Surrogate-model predictions

ML-predicted r²SCAN+rVV10 gives Fd-3m NdMg2(100) on F-43m AlSb(110) (remark: this method failed a lab check: work of separation) a W_sep of 1.6 J/m^2.
ML-predicted r²SCAN+rVV10 gives Immm K2PtS2(001) on I-42d CuAlTe2(110) a W_sep of 0.3 J/m^2.